A fitted model's guesses for real and hypothetical materials:

ML-r2SCAN with HSE06 band edges run on trigonal Cu₂PbGeS₄ (#154), indium replacing lead (In_{Pb}), under the most favorable growth conditions for the defect (remark: further charges may be stable) finished: formation energy with the Fermi level at midgap = 0.9 eV
ML-r2SCAN+D4 run on rhombohedral In₂ZnGeO₆ (#146) finished: directionally averaged lattice thermal conductivity κl at room temperature for a monoisotopic composition (Peierls–Boltzmann equation, r2SCAN) = 7 W/(m K)
ML-r2SCAN+rVV10 run on a-Al-Sc-O (cation ratio Al:Sc = 74:26) (remark: a learned potential made the glass) finished: mass density (ρ) = 3.3 g/cc
ML-DFT (r2SCAN) run on cubic Ni₄MgLa (#216) finished: ΔHf = -0.2 eV per atom
ML-DFT (r2SCAN) run on LaAg(CO3)2 (C2/c) finished: total (electronic + ionic) dielectric constant = 10
ML-DD-RSH-CAM run on cubic ordered Mg₀.₇₅Zn₀.₂₅Te (#215), lithium replacing zinc (Li_{Zn}) (remark: further charges may be stable) finished: E(+/0) - E_VBM = 0.3 eV
ML-DFT (r2SCAN) run on monoclinic BiO (#12) finished: rigidity modulus = 15 GPa
ML-DFT (r2SCAN) run on amorphous Co84B8Zr8 (remark: a learned potential made the glass; the modulus is about 15% above a fully relaxed glass's) finished: elastic modulus = 151 GPa
ML-r2SCAN with HSE06 band edges run on monoclinic AlSnPt₂Ti₂ (#6), beryllium replacing aluminum (Be_{Al}) (remark: further charges may be stable) finished: E(0/−) - E_VBM = 0.0 eV
ML-DFT (r2SCAN) run on film of BaGe on ZnO(000-1) finished: areal energy density of the interface = -1.6 J/m^2
ML-DFT (r2SCAN) run on cubic SnCuPdRu (#216) finished: plasma frequency = 4.8 eV
ML-DFT (r2SCAN) run on Ca5La9Mn3Ga6Ni (Cmm2) finished: plasma frequency = 1.4 eV